Machine-learning estimates, not calculations

the tetragonal HfH2(101)/cubic LiF(100) interface was studied in surrogate r2SCAN+rVV10 (remark: this method failed a lab check: work of separation), where its work of separation per unit area equals 0.5 J/m². Within surrogate r2SCAN+rVV10, the N-ended Ti3AlN(001)/Sb(0001) interface (remark: this method has passed no lab check, and failed one on pairs that react) is found to have an interface separation energy of 1.9 J/m². the rhombohedral InF3(0001)/rhombohedral TeO3(10-11) interface was studied in surrogate r2SCAN+rVV10, where its work of separation per unit area equals 1 J/m². Within surrogate r2SCAN+rVV10, P63/mmc Hf(0001) on Cmcm TaB(001) is found to have a work of separation per unit area of 4.9 J/m². the cubic Au(111)/cubic ScNi2(110) interface was studied in surrogate r2SCAN+rVV10, where its work of separation per unit area equals 3.4 J/m². Within surrogate r2SCAN+rVV10, the tetragonal InBi(001)/rhombohedral InBO3(10-14) interface (remark: this method failed a lab check: work of separation) is found to have a work of separation per unit area of 0.4 J/m². the trigonal Ta2N(11-2-1)/trigonal Ti2O(01-11) interface was studied in surrogate r2SCAN+rVV10, where its work of separation per unit area equals 4.3 J/m². Within surrogate r2SCAN+rVV10, the tetragonal CuAu(110)/cubic YRh2(100) interface is found to have a work of separation per unit area of 3.2 J/m². Within surrogate r2SCAN+rVV10, the cubic PaAs(100)/cubic Cu3VSe4(100) interface (remark: this method failed a lab check: work of separation) is found to have a work of separation per unit area of 1.1 J/m². P-4m2 Ga2AsP(100) [zincblende (110)] on P4/nmm LaSF(001) was studied in surrogate r2SCAN+rVV10, where its work of separation per unit area equals 0.5 J/m². the trigonal Ti2O(0001)/rhombohedral Ba3V2O8(0001) interface was studied in surrogate r2SCAN+rVV10 (remark: this method failed a lab check: work of separation), where its work of separation per unit area equals 0.5 J/m². the hexagonal Co(0001)/orthorhombic Zr3AlN(001) interface was studied in surrogate r2SCAN+rVV10, where its work of separation per unit area equals 3.8 J/m².